Surrogate-model predictions

Within ML-predicted r²SCAN+rVV10, cubic CaF2(110)/trigonal CaCd2As2(0001) is found to have a work per unit area to separate the interface into two free surfaces of 0.65 J m-2.